Estimates from a network trained on simulations for possibly hypothetical materials.

The (101̄4) face of rhombohedral LaSc₂Mg₉ (R3̄m, no. 166) was studied in ML-GGA-PBEsol, where its WF equals 3.49 eV.
triclinic AlCrNiSb₂ (P1̄, no. 2) was studied in ML-r²SCAN, where its G equals 44.1 GPa.
The (310) face of tetragonal TiW₄SiP₂ (I4/mcm, no. 140) was studied in ML-r²SCAN, where its surface formation energy equals 2.14 J/m2.
Within ML-r²SCAN, orthorhombic Gd₂Mn₂O₇ (Ima2, no. 46) is found to have a high-frequency dielectric constant of 6.81.